Neural-network predictions for materials that may not exist

Q: What does ML-r²SCAN give for the (102) surface plane of tetragonal AmHf₂Nb₈Mo₁₀ (P4/mmm, No. 123)?
A: The workfunction is 4.05 eV.